crystal	symmetry	functional	constant-volume specific heat (Cv, 298 K) [J/(g K)]
Te1 Zr2	P4/nmm	ML-r²SCAN+rVV10	0.229
Cr1 O8 Pr1 Rh1 Ru1	I4/mmm	ML-r²SCAN	0.426